{"compound": "Mg4Au2Sn", "space_group": "P-1", "method": "ML-r²SCAN", "estimated band-gap energy [eV]": 0.00}
{"compound": "GaInSe3", "space_group": "R-3, #148", "method": "ML-r²SCAN+rVV10", "remark": "without LO-TO splitting", "maximum zone-center phonon frequency (no LO-TO splitting) [cm-1]": 248}